Surrogate-model predictions

{"formula": "cubic Sc2O3", "sg": "Ia-3", "case": "Br on O's site next to a vacancy of O", "xc": "ML-HSE06", "binding energy (positive if they attract) (Fermi level at mid-gap) [eV]": 0.21}
{"formula": "diamond cubic elemental silicon", "sg": "No. 227", "case": "defect pair of Fe at an interstitial site and a substitutional Pt atom", "xc": "ML-predicted HSE06", "remark": "shallow levels aren't counted", "transition level below conduction band (+1/0) [eV]": 0.68}
{"formula": "α-aluminum(III) oxide", "case": "defect pair of a Sn atom occupying an Al lattice site and a C atom occupying an O lattice site", "xc": "ML-HSE06", "remark": "shallow levels aren't counted", "transition level above valence band (0/-1) [eV]": 4.45}
{"formula": "tetragonal zirconium(IV) oxide", "case": "Teᵢ migration, neutral charge state", "xc": "ML-estimated r2SCAN", "migration barrier [eV]": 1.05}
{"formula": "beta-trisilicon tetranitride", "case": "defect pair of a C atom occupying a Si lattice site and a B atom occupying a Si lattice site", "xc": "ML-HSE06", "binding energy (positive if they attract) (Fermi level at mid-gap) [eV]": 0.07}
{"formula": "wurtzite beryllium monoxide", "case": "Hfᵢ migration, 2+ charge state", "xc": "ML-HSE06", "migration barrier [eV]": 1.61}
{"formula": "B1 magnesium monoxide", "case": "defect pair of a Sn atom occupying a Mg lattice site and a P atom occupying an O lattice site", "xc": "ML-estimated HSE06", "binding energy (positive if they attract) (P_O(0) + Sn_Mg(+2) → P_O–Sn_Mg(+2)) [eV]": 0.72}
{"formula": "h-BN", "sg": "P63/mmc", "case": "Be on B's site next to Sc on B's site", "xc": "surrogate HSE06", "binding energy (positive if they attract) (Be_B(-1) + Sc_B(0) → Be_B–Sc_B(-1)) [eV]": 0.09}
{"formula": "rhombohedral LaAlO3", "sg": "R-3c", "case": "Cu on Al's site next to a vacancy of O", "xc": "surrogate HSE06", "remark": "shallow levels aren't counted", "transition level below conduction band (+2/+1) [eV]": 4.51}
{"formula": "zinc-blende gallium monoarsenide", "sg": "No. 216", "case": "defect pair of an As-site vacancy and a Ge atom occupying a Ga lattice site", "xc": "ML-estimated HSE06", "remark": "shallow levels aren't counted", "transition level above valence band (+2/0) [eV]": 0.52}
{"formula": "α-quartz SiO2", "sg": "P3221", "case": "vacancy of O next to interstitial H", "xc": "ML-predicted HSE06", "binding energy (positive if they attract) (v_O(0) + H_i(+1) → v_O–H_i(+1)) [eV]": 0.99}
{"formula": "wurtzite zinc monoxide", "sg": "No. 186", "case": "defect pair of Be at an interstitial site and a Cu atom occupying a Zn lattice site", "xc": "estimated HSE06", "remark": "shallow levels aren't counted", "transition level above valence band (+2/+1) [eV]": 1.31}
{"formula": "GeO2", "sg": "P42/mnm", "case": "Co migration by the interstitial mechanism, rutile, charge +2", "xc": "ML-predicted r2SCAN", "migration barrier [eV]": 0.49}
{"formula": "monoclinic hafnium(IV) oxide", "case": "Crᵢ migration, 2+ charge state", "xc": "estimated HSE06", "migration barrier [eV]": 3.04}
{"formula": "AlN", "sg": "P63mc", "case": "Co migration by the interstitial mechanism, wurtzite, charge +2", "xc": "ML-predicted HSE06", "migration barrier [eV]": 1.62}
{"formula": "Ni", "sg": "Fm-3m", "case": "Hf migration by the vacancy mechanism, fcc, on Ni's site, paired with a vacancy of Ni", "xc": "surrogate r2SCAN", "migration barrier [eV]": 1.37}